Surrogate-model predictions

{"compound": "monoclinic HfO2", "system": "N_i defect next to Sn on the Hf sublattice", "method": "surrogate HSE06", "reaction energy gain for Sn_Hf(0) + N_i(-3) → Sn_Hf–N_i(-3) [eV]": 0.41}